# Values estimated by a neural network for real and hypothetical materials

ML-r²SCAN run on Ta4PtC2 (space group No. 63), (131) face finished: surface energy = 2.54 J/m2
ML-r²SCAN run on Cs2Au2CdBi2 (space group No. 72) finished: mean electron mass = 0.38 m_e
ML-r2SCAN with HSE06 band edges run on Ag3Sn on an AlGaSb2(001) substrate (remark: this method failed a lab check) finished: electron barrier = 0.52 eV
ML-r²SCAN run on TiAl on ZnS(110) finished: interface energy = 0.11 J/m²